Task: estimate the ML-r²SCAN result for Pt$_2$MnSi in #123.
Answer: plasma frequency ω$_p$ 3.65 eV

Task: estimate the ML-r²SCAN result for Sc$_6$InBi$_3$SbF in #164.
Answer: plasma frequency ω$_p$ 2.19 eV

Q: What does ML-r²SCAN give for RhCoGa$_2$ in #166?
A: The plasma frequency ω$_p$ is 4.36 eV.

Q: What does ML-r²SCAN give for CaNbZn$_2$ in #123?
A: The plasma frequency ω$_p$ is 3.88 eV.

Task: estimate the ML-r²SCAN result for NaSn$_2$P$_2$ in #65.
Answer: plasma frequency ω$_p$ 4.18 eV

Q: What does ML-r²SCAN give for Pd$_7$ZnP$_2$ in #139?
A: The plasma frequency ω$_p$ is 4.48 eV.

Task: estimate the ML-r²SCAN result for HfMnSi in #47.
Answer: plasma frequency ω$_p$ 1.84 eV

Task: estimate the ML-r²SCAN result for ordered Mg$_{2.25}$Zn$_4$Cd$_{0.75}$Pd$_2$ in #44.
Answer: plasma frequency ω$_p$ 5.14 eV

Task: estimate the ML-r²SCAN result for TiCN2 in P4/mmm.
Answer: plasma frequency ω$_p$ 5.18 eV

Task: estimate the ML-r²SCAN result for YZnNi$_6$HgRh in #216.
Answer: plasma frequency ω$_p$ 2.97 eV

Task: estimate the ML-r²SCAN result for CaLa$_2$V$_4$Si$_2$Rh$_6$ in #139.
Answer: plasma frequency ω$_p$ 2.51 eV

Task: estimate the ML-r²SCAN result for Ba2Ca3Pd2Rh in Pbam.
Answer: plasma frequency ω$_p$ 2.14 eV

Q: What does ML-r²SCAN give for W$_4$B$_3$ in #12?
A: The plasma frequency ω$_p$ is 5.87 eV.

Task: estimate the ML-r²SCAN result for Fe3NiSi in C2/m.
Answer: plasma frequency ω$_p$ 4.47 eV

Task: estimate the ML-r²SCAN result for Zr$_4$Ni$_4$Ge$_3$ in #15.
Answer: plasma frequency ω$_p$ 2.31 eV

Task: estimate the ML-r²SCAN result for HfMg$_6$NbNi$_2$Au$_8$ in #7.
Answer: plasma frequency ω$_p$ 4.04 eV

Task: estimate the ML-r²SCAN result for SrLaB$_{12}$ in #123.
Answer: plasma frequency ω$_p$ 3.98 eV

Q: What does ML-r²SCAN give for La$_2$Ni$_3$RhGe$_4$ in #115?
A: The plasma frequency ω$_p$ is 3.86 eV.

Q: What does ML-r²SCAN give for Sc$_3$MgC$_2$ in #194?
A: The plasma frequency ω$_p$ is 2.86 eV.

Q: What does ML-r²SCAN give for Mg$_2$Ag$_5$Ga$_2$ in #15?
A: The plasma frequency ω$_p$ is 5.59 eV.

Task: estimate the ML-r²SCAN result for Mg$_2$PtIn$_8$ in #123.
Answer: plasma frequency ω$_p$ 6.57 eV

Task: estimate the ML-r²SCAN result for ZrRu in #25.
Answer: plasma frequency ω$_p$ 4.38 eV

Task: estimate the ML-r²SCAN result for Co$_3$SiIr$_3$Os$_9$ in #194.
Answer: plasma frequency ω$_p$ 3.33 eV

Q: What does ML-r2SCAN+U give for Pt$_4$O$_7$F in #1?
A: The plasma frequency ω$_p$ is 1.08 eV.